| crystal | symmetry | method | refractive index at 589 nm (along c) |
|---|---|---|---|
| Sn3Y6S14 | No. 143 | ML-r2SCAN shifted to the HSE06 gap | 2.91 |
| Rb5Pr4Si4O16F | I-4 | ML-r2SCAN shifted to the HSE06 gap | 1.76 |
| MgLaIO6 | No. 149 | ML-r2SCAN shifted to the HSE06 gap | 1.85 |
| ZnIn2S4 | P63mc | ML-r2SCAN+rVV10 shifted to the HSE06 gap | 2.81 |